Approximate values from a learned model for possibly hypothetical materials.

## As(01-12)/1L MoSSe (S side down) contact
ML-r²SCAN+rVV10 results
work of adhesion W$_{adh}$ for rigid separation: 0.4 J m⁻²

## orthorhombic Ir$_{3}$NiW$_{2}$ [Pmma], neutral vacant Ni site (VNi), Ni-rich
ML-r2SCAN meta-GGA results
defect formation energy: 2.2 eV